Sn3O5 (space group P2/c), neutral vacant tin site (Va_Sn), Sn-rich growth conditions | ML-r2SCAN+U | energy of formation: 4.3 eV